SrLa₂PtO₅ in P4/mbm, #127; ML-r²SCAN + SOC; valence spin splitting 0.00 meV
CoZr₄N₆ in Pnnm, #58; ML-r2SCAN; magnetisation 0.001 T